Values estimated by a neural network for known or invented materials (not calculations).

ML-r2SCAN+rVV10 run on Rb5AuP2 in P63/mmc finished: B0 = 18.7 GPa
an ML model of a dielectric-dependent hybrid+SOC run on β-AlxIn1−xGaO3 (x = 0.5)/β-AlInxGa1−xO3 (x = 0.5) heterojunction, strained to β-Al0.75Ga1.25O3 (001) (remark: this method failed a lab check) finished: barrier height for electrons going from β-Al0.5In0.5GaO3 to β-AlIn0.5Ga0.5O3 = 0.17 eV
ML-r2SCAN+rVV10 run on TmAgSe2 in P-42_1m, neutral Se vacancy, in the selenium-rich limit finished: ΔEf = 3.07 eV
ML-r2SCAN+rVV10 with HSE06 band edges run on Pm-3n W(110) on P63/mmc AgCoO2(0001) (remark: this method failed a lab check) finished: Ec − EF at the interface = 1.29 eV
ML-r2SCAN+rVV10 run on P63/mmc Cr2AlC(0001) on Immm LiC(011) (remark: this method failed a lab check) finished: work of separation = 2.10 J m⁻²
ML-r²SCAN run on amorphous S49Y29Sc22 oxide (remark: a learned potential made the glass) finished: predicted energy gap including band tails = 4.26 eV
ML-r2SCAN with HSE06 band edges run on NaPbB5O9 in P2_1/c, B interstitial (remark: further charges may be stable) finished: ε(0/+) − Ev = 3.97 eV
ML-HSE run on Mg6In3GaAl2S15 in P31m finished: predicted Eg = 2.22 eV
ML-r²SCAN run on Fe3Co2Rh2 in R-3m finished: B0 = 203 GPa
ML-r2SCAN+rVV10 with HSE06 band edges run on rhombohedral InF3(01-12)/cubic Xe(111) heterointerface finished: barrier height for holes going from InF3 to Xe = -3.45 eV
ML-r²SCAN run on ThLiTl2S4 in I-42m, neutral Li vacancy, Li-rich finished: ΔEf = 3.08 eV
an ML model of a dielectric-dependent hybrid+SOC run on La0.5Y0.5Al0.5Ga0.5O3/Ba0.5Ca0.5Sn0.75Ti0.25O3 heterojunction, strained to LaGaO3 (001) (remark: this method failed a lab check) finished: barrier height for holes going from La0.5Y0.5Al0.5Ga0.5O3 to Ba0.5Ca0.5Sn0.75Ti0.25O3 = 0.32 eV
ML-r2SCAN+rVV10 run on La3Ba4Se8 in R-3m finished: G = 24.3 GPa
ML-r2SCAN+U run on BaRhFeSnO6 in P2_1 finished: predicted Eg = 1.54 eV
ML-r²SCAN run on film of TiRh3 on Si(110) finished: interface energy = -1.21 J m⁻²
ML-r2SCAN+rVV10 run on (112)-oriented In2Te2Se surface in I4_1md finished: surface energy γ = 0.41 J m⁻²